Crystal, Symmetry, Case, Functional, Remark, Result
Ag3PdBr2F6, C2/m, -, ML-r²SCAN, -, cohesive energy including spin-orbit coupling 2.86 eV atom⁻¹
silver zinc hafnium selenide Ag2ZnHfSe4, I-4, "silver vacancy (V_Ag), in the growth that favours it most", ML-r²SCAN with HSE06 band edges, further charges may be stable, formation energy at the VBM for charge state +1 1.28 eV